- rhombohedral Hf4Ge4H (R3m, #160), (10-14) face: ML-r²SCAN γ_surf 1.4 J/m2
- tetragonal Mg2Nb3Ni15Pd10 (P-42m, #111): ML-r²SCAN shear modulus of elasticity 78 GPa
- SrVO3/6H-SiC(000-1) Schottky contact: ML-r²SCAN γ_int -1.8 J/m2
- Si-Ge-O glass (cation ratio Si:Ge = 62:38): ML-r2SCAN+rVV10 (remark: a learned potential made the glass) tensile modulus 58 GPa
- K4HfAg2F12 (C2/m): ML-r²SCAN (remark: without LO-TO splitting) highest optical phonon frequency at Γ 575 cm-1
- rhombohedral Hg4InGa7O16 (R-3m, #166), (01-12) face, from the bulk band edges: ML-r2SCAN+rVV10 VBM depth below vacuum 6.5 eV
- N-Zr glass (36 at.% Zr, balance N): ML-r²SCAN (remark: a learned potential made the glass) material density 5.5 g/cm3
- monoclinic Ca2ZnCdS4 (P2/m, #10), (10-1) face: ML-r2SCAN+rVV10 γ_surf 0.5 J/m2
- cubic Na8SnP4 (Fd-3m, #227), V_Na defect: ML-r2SCAN with HSE06 band edges (remark: further charges may be stable) (+/0) thermodynamic transition level above the valence band edge 0.3 eV
- junction between Al0.5Ga0.5As0.9375P0.0625 and GaAs0.9375P0.0625, (110) orientation, at the in-plane lattice constant of GaAs: ML-HSE06 + spin-orbit coupling (remark: this method failed a lab check) hole barrier from the first layer into the second layer -0.3 eV
- rhombohedral Pb2NiCdO6 (R3, #146): ML-HSE estimated band-gap energy 1.0 eV
- Ba2YNpO6 (P21/c): ML-r2SCAN+U estimated band-gap energy 1.7 eV
- NbCrP (Pnma), neutral Cr vacancy, Cr-rich: ML-r²SCAN ΔE_f 0.9 eV
- MgZn7Si4O16 (Fddd): ML-r²SCAN shear modulus of elasticity 61 GPa
- Ta2Se9 (P-1), Ta vacancy: ML-r2SCAN+rVV10 with HSE06 band edges (remark: further charges may be stable) (0/-) thermodynamic transition level above the valence band edge 0.7 eV
- boron silicon oxide glass (Si/(B+Si) = 0.42): ML-r2SCAN with HSE06's shift (remark: a learned potential made the glass; this method failed a lab check) estimated E_g (Tauc) 8.2 eV